Formula & Space group & System & Method & Remark & Result \\
\hline
Sc$_2$Rh$_2$O & C2/m & - & ML-r²SCAN, from the Fermi surface & - & mean plasma frequency 3.24 eV \\
PbZr0.5Ti0.5O3/BaZrO3 on BaSnO3(001) & - & - & an ML model of a dielectric-dependent hybrid + spin-orbit coupling & this method failed a lab check & electron barrier from the first layer into the second 1.02 eV \\
(001) ScTiBa surface & P4/nmm & - & ML-r²SCAN & - & adsorption energy of H by r2SCAN -0.66 eV \\
(10-17) Pb$_2$Ge$_2$In$_3$ surface & R-3m & - & ML-r²SCAN+rVV10 & - & work function 4.10 eV \\
Sc$_4$SnTe$_4$ & C2/m & neutral $\mathrm{Vac_{Sc}}$ center, Sc-rich & ML-r²SCAN+rVV10 & - & formation energy 3.73 eV \\
ordered IrMg$_{0.2}$Zn$_{0.8}$ & P4/mmm & - & ML-r²SCAN & - & formation energy -0.24 eV per atom \\
In0.3125Al0.3125Ga0.375As/AlAs0.375Sb0.625 on InP(001) & - & - & ML-HSE06 + spin-orbit coupling & this method failed a lab check & hole barrier from the first layer into the second -0.23 eV \\
a-Ge$_5$Se$_{57}$Te$_{18}$Y$_{20}$ & - & - & ML-r²SCAN+D3 & a learned potential made the glass & formation energy -0.64 eV/atom \\
Fe$_4$Rh & I4/m & $\mathrm{Vac_{Rh}}$ migration, path: the easiest & ML-r²SCAN on a learned potential's paths & - & migration barrier 1.90 eV \\
bcc W(100)/orthorhombic Pd$_3$B(001) stack & - & - & ML-r²SCAN+rVV10 & this method failed a lab check & work of separation 4.72 J/m² \\
TaN(110)/monolayer InSe junction & - & - & ML-r²SCAN+rVV10 & - & unrelaxed work of separation 4.00 J/m² \\
tetragonal HfH$_2$(101)/TiSi$_2$(111) [Fddd] stack & - & - & ML-r²SCAN+rVV10 & this method failed a lab check & work of separation 2.22 J/m² \\
Ta$_2$Nb$_4$Mo & P-1 & - & ML-r²SCAN & - & plasma frequency 6.67 eV \\
Ga$_{0.9375}$Al$_{0.0625}$As/Mg$_{0.875}$Cd$_{0.125}$Se heterojunction, strained to Zn$_{0.575}$Cd$_{0.425}$Se (110) & - & - & ML-HSE06 + spin-orbit coupling & this method failed a lab check & electron barrier from the first layer into the second 0.66 eV \\
Zr$_3$NbBe$_2$B$_6$ & Cm & - & ML-r²SCAN & - & shear modulus 212 GPa \\
ordered Ga$_{0.2}$Al$_{0.8}$Sb & Imm2 & $\mathrm{Si_{Ga}}$ center & ML-r²SCAN with HSE06 band edges & further charges may be stable & transition level above valence band (+1/0) 1.36 eV \\